Formula; Method; Remark; Electron barrier [eV]
ZrGa2/ZnO (10-10); ML-r²SCAN with HSE06 band edges; this method failed a lab check; -0.37